amorphous Ti47Hf46Pd7 oxide | ML-r2SCAN+rVV10 (remark: a learned potential made the glass) | formation energy -3.39 eV/atom
BaBi2O4 (C2/m) | ML-r2SCAN+rVV10 (remark: without LO-TO splitting) | highest zone-center phonon frequency 625 cm⁻¹
amorphous Al57La31Lu12 oxide | ML-r2SCAN+rVV10 (remark: a learned potential made the glass) | formation energy -3.48 eV/atom
Cl2CsF (11-20) surface (R3m) | ML-r2SCAN | ionization potential 6.39 eV